Neural-network predictions for known or invented materials (not calculations)

We ran ML-DFT-r2SCAN on InCuZr₂ (I4/mmm) and found that its compression modulus is 111 GPa. When the Sr(111)/Hf-terminated HfB₂(0001) (aluminium diboride type) interface is calculated with ML-r2SCAN+rVV10 (remark: this method failed a lab check), the ideal work of separation (W_sep) is 1.9 J m⁻². We ran ML-r2SCAN with HSE06 band edges on K on Li's site in LiKO (I4/mmm) (in the growth that favours it most) (remark: further charges may be stable) and found that its formation energy (EF = Eg/2) is 1.1 eV. When a (112)-oriented Al₇Ti₃ surface (P-4m2) is calculated with ML-DFT-r2SCAN, the γ_surf is 1.6 J m⁻². We ran ML-r2SCAN+rVV10 on Ge(P₂H₆)(HF)₂F₂·2H₂O (P1) and found that its compression modulus is 10 GPa. When GeSb₂Te₄(0001) on top of CuSbS₂(001) is calculated with ML-r2SCAN+rVV10 with HSE06 band edges, the valence band offset Ev(GeSb₂Te₄) − Ev(CuSbS₂) is 0.8 eV. When Sn₂Co₂MgGe (I4mm) is calculated with ML-r2SCAN, quasi-harmonic to first order, the mean linear thermal expansion coefficient at room temperature from r2SCAN is 13 ppm/K. We ran ML-r2SCAN+rVV10 on the Cu(110)/1L-BiOBr contact and found that its unrelaxed work of adhesion is 0.5 J m⁻². When SrGa4Se7 (Pc) is calculated with ML-r2SCAN and r2SCAN+rVV10, the high-frequency relative permittivity is 6.1. We ran ML-r2SCAN+D4 on the (0001) surface of Sc2Te2Se (R-3m) and found that its ionization energy is 5.7 eV. We ran ML-r2SCAN with HSE06's shift on amorphous As–Sb–Se (25 at.% As, 19 at.% Sb and 56 at.% Se) (remark: a learned potential made the glass; this method failed a lab check) and found that its estimated Tauc optical gap is 1.4 eV. When Nb₉Bi₅O₃₀ (C2) is calculated with ML-r2SCANh, the static dielectric constant is 71.